These calculated values have been blurred a little, so none is exact.

Method: approximate r2SCAN+rVV10 with HSE06 band edges; property: valence band step from PtSeS to PtSe2; structure: the PtSeS/platinum diselenide vdW heterojunction (remark: this method failed a lab check: barrier for holes); value: 0.48 eV.
With exchange and correlation described by approximate r2SCAN+rVV10 with HSE06 band edges, the valence band step from CH to In2Se3-tet for the CH/In2Se3-tet vdW heterojunction (remark: this method failed a lab check: barrier for holes) is 0.02 eV.
Modelling the molybdenum sulfide selenide/MoTeSe vdW heterojunction (remark: this method failed a lab check: barrier for holes) with approximate r2SCAN+rVV10 with HSE06 band edges, one finds that the valence band step from MoSeS to MoTeSe is 0.74 eV.
For a system consisting of the WTeS/WSSe vdW heterojunction (remark: this method failed a lab check: barrier for holes), the approximate r2SCAN+rVV10 with HSE06 band edges valence band step from WTeS to WSSe is about 0.5 eV.
Result for the germanium monohydride/hafnium disulfide vdW heterojunction (remark: unreliable, as it has next to no gap; this method failed a lab check: barrier for holes), approximate r2SCAN+rVV10 with HSE06 band edges level, valence band step from GeH to HfS2: about -1.52 eV.
